| Compound | Space group | System | Functional | Ionization potential (IP) [eV] |
|---|---|---|---|---|
| Sr2MnMoO6(1 0 0) surface | I4/m, #87 | from the bulk band edges | ML-r2SCAN+U | 4.80 |
| V2SeO4(1 1 1) surface | Fddd, #70 | from the bulk band edges | ML-HSE | 6.42 |
| BiCd2O2(AsO4) | Cmc2_1, #36 | (0 1 0) facet, from the bulk band edges | ML-r²SCAN | 7.05 |
| K7Fe5S10 | C2/c | (001) surface, from the bulk band edges | ML-HSE | 4.59 |